Estimated by a model fitted to DFT

compound & theory & work of separation [J/m^2] \\
\hline
tetragonal SnF$_4$(001) deposited on tetragonal LaOCl(001) & ML-r2SCAN+rVV10 & 0.5 \\
olivine-type BeAl$_2$O$_4$(010) deposited on cubic AlSb(110) & ML-r2SCAN+rVV10 & 0.6 \\